Rough figures, taken from calculations and perturbed at random

When the Sb–As complex (Sb_Si–As_Si) in Si-I is calculated with approximate HSE06, the binding energy of the complex for (As_Si-Sb_Si)²⁺ from As_Si⁺ + Sb_Si⁺ (positive = bound) is -0.8 eV.
We ran approximate HSE06 on the Sr–N complex (Sr_Zr–N_O) in m-ZrO₂ and found that its (3+/2+) level relative to the valence band maximum is 1.6 eV.
When Cuᵢ migration in bulk 2H-MoS₂ (+1 charge state) is calculated with approximate r2SCAN, the migration barrier in the (0 0 1) plane is 0.7 eV.
We ran approximate r2SCAN on diffusion of Au-site Ge via Au vacancies in fcc Au and found that its three-dimensional migration energy is 0.02 eV.
We ran approximate HSE06 on the Si–N complex (Si_Sc–N_O) in cubic Sc₂O₃ (Ia3̄) and found that its (0/2-) level relative to the valence band maximum is 5.34 eV.
We ran approximate HSE06 on the N–N complex (N_O–N_O) in HfO₂ (Pca2₁) and found that its binding energy of the complex for (N_O-N_O)³⁺ from N_O⁺ + N_O²⁺ (positive = bound) is 3.23 eV.
When the vacancy–S complex (V_Ga–S_As) in cubic GaAs is calculated with approximate HSE06 (remark: v_Ga can rearrange into a lower defect), the binding energy of the complex for (S_As-V_Ga)⁻ from S_As⁺ + V_Ga²⁻ (positive = bound) is 1.04 eV.
When the Sn–N complex (Sn_Si–N_O) in α-quartz SiO₂ is calculated with approximate HSE06, the (0/-) level relative to the valence band maximum is 4.21 eV.
When the Si–F complex (Si_La–F_O) in hexagonal La₂O₃ (P3̄m1) is calculated with approximate HSE06, the (2+/0) level relative to the valence band maximum is 4.81 eV.
We ran approximate HSE06 on the Zn–Be complex (Zn_Al–Be_Al) in 2H-AlN and found that its binding energy of the complex for (Be_Al-Zn_Al)⁻ from Be_Al⁰ + Zn_Al⁻ (positive = bound) is 0.31 eV.
We ran approximate HSE06 on the N–C complex (N_O–C_O) in alpha-Al₂O₃ (R3̄c) and found that its binding energy of the complex for (C_O-N_O)⁻ from C_O⁰ + N_O⁻ (positive = bound) is 0.84 eV.
We ran approximate HSE06 on the Mg–B complex (Mg_Ga–B_Ga) in wurtzite GaN (P6₃mc) and found that its binding energy of the complex for EF = Ev + Eg/2 (positive = bound) is -0.22 eV.
We ran approximate r2SCAN on Cuᵢ migration in orthorhombic Si₂N₂O (+1 charge state) and found that its [0 0 1] migration barrier is 0.04 eV.
When diffusion of Ni-site Ge via Ni vacancies in orthorhombic NiSi is calculated with approximate r2SCAN, the [0 1 0] migration barrier is 2.27 eV.
We ran approximate r2SCAN on diffusion of Rh-site Cu via Rh vacancies in fcc Rh and found that its three-dimensional migration energy is 1.29 eV.
When the F–B complex (Fᵢ–B_Ge) in zinc-blende Si₀.₅Ge₀.₅ (alloy in an ordered configuration) is calculated with approximate HSE06 (remark: B_Ge–F_i can rearrange into a lower defect; F_i can rearrange into a lower defect), the binding energy of the complex for (B_Ge-Fᵢ)²⁻ from B_Ge⁻ + Fᵢ⁻ (positive = bound) is -0.22 eV.